These calculated values have been blurred a little, so none is exact.

With approximate r2SCAN, the grain boundary segregation energy per defect for a Σ3(112) grain boundary in Mo with C at interstitial site 2 and substitutional S at the tight site, in a 2-fold supercell is about -1.12 eV.
In this work, the E(-1/0) - E_VBM for the Hf_Al–Y_Al pair in wurtzite AlN (P6_3mc) at the approximate HSE06 level is 4.99 eV.
If approximate r2SCAN (VASP, relaxed, k points: 6, spin orbit: False) is used for the Sb-for-Si substitution at plane 5, site 3 (4-fold coordinated by Si) in a-Ni0.50Si0.50-on-Si contact sample 4, the resulting ΔE_seg (bulk reference) is about -0.6 eV.
According to approximate r2SCAN, the binding energy of the complex for Mo_In^{+2} + Si_In^{+1} ⇌ (Mo_In–Si_In)^{+3} (> 0 is attractive) for the Mo_In–Si_In pair in bixbyite In2O3 (Ia-3) equals -0.25 eV.
With approximate r2SCAN, the dopant energy at the interface relative to that in bulk In0.25Ga0.75N for C substituting for N at the In0.25Ga0.75N/GaN(0001) heterointerface (at a coverage of 2.85 × 10¹⁴ atoms cm⁻²) is 0.01 eV.
In this work, the rigid work of separation for Nb2CS2/ML SnS at the approximate r2SCAN+rVV10 level is about 0.5 J m-2.
Next is Si-site B at the junction of amorphous Ti0.62(Si,Ge)0.38 with Si0.5Ge0.5 (sample no. 1, layer 3, site no. 1, local environment: 2 Ge, 2 Si), where approximate r2SCAN (Ansatz, on VASP's structure) puts the change in n-type Schottky barrier height at about 0.50 eV.
The approximate r2SCAN data give the dopant energy at the interface relative to that in bulk GaN for Be in place of Al or Ga at the interface of Al0.25Ga0.75N on GaN(0001) (2.85×10¹⁴ per cm²) as about 0.0 eV.
System: In0.0625Al0.9375As0.0625P0.9375/In0.25Al0.625Ga0.125P on GaAs(001); functional: approximate HSE06 with spin–orbit coupling; electron barrier from the first layer into the second layer: about 0.16 eV.
The predicted binding energy of the complex for F_C^{+1} + V_C^{-1} ⇌ (F_C–V_C)^{0} (> 0 is attractive) for the F_C–V_C pair in 4H-CSi, using approximate r2SCAN, is about 1.94 eV.
